Machine-learning estimates, not calculations

[ML-HSE06] zircon-type ZrSiO4, Se incorporated on the O sublattice complexed with the Si self-interstitial (remark: shallow levels aren't counted): (-1/-2) CTL above the VBM = 5.6 eV
[estimated HSE06] ordered Hf0.5Zr0.5O2 in Pc, #7, B incorporated on the Zr sublattice complexed with Sc incorporated on the Hf sublattice, compositionally ordered alloy (remark: shallow levels aren't counted): (-3/-4) CTL above the VBM = 5.45 eV
[ML-predicted HSE06] Hf1 O2 in Pca2_1, #29, Mo incorporated on the Hf sublattice complexed with Te incorporated on the O sublattice (remark: shallow levels aren't counted): (+8/+6) CTL above the VBM = 0.44 eV
[ML-HSE06] Si, substitutional Ag atom complexed with a substitutional Se atom (remark: shallow levels aren't counted): (0/-1) CTL above the VBM = 0.96 eV